Machine-learning estimates, not calculations

1. Immm V3B4(001) on Ccce AuSn4(010): ML-predicted r2SCAN+rVV10 ideal work of separation (W_sep) 3.1 J/m²
2. palladium diarsenide (110) grown on Ti5Se4(100): ML-predicted r2SCAN+rVV10 ideal work of separation (W_sep) 1.1 J/m²
3. P6/mmm YGa2(11-20) on Fddd RuAl2(001): ML-predicted r2SCAN+rVV10 (remark: this method failed a lab check: work of separation) ideal work of separation (W_sep) 2.7 J/m²
4. copper(001) on thortveitite-structured yttrium disilicate (110): ML-predicted r2SCAN+rVV10 (remark: this method failed a lab check: a work of adhesion's change between two substrates) separation work 1 J/m²
5. Immm Ti3B4(001) on P4/mmm CoPt(101): ML-predicted r2SCAN+rVV10 ideal work of separation (W_sep) 4.2 J/m²
6. I4/mcm Pt3Ge(211) on Fm-3m Cu(100): ML-predicted r2SCAN+rVV10 ideal work of separation (W_sep) 3.4 J/m²
7. SrHg(110) grown on AlInP2(112) [zincblende (110)]: ML-predicted r2SCAN+rVV10 (remark: this method failed a lab check: work of separation) ideal work of separation (W_sep) 1.6 J/m²
8. beryllium(10-10) grown on zirconium diboride (0001): ML-predicted r2SCAN+rVV10 ideal work of separation (W_sep) 4.1 J/m²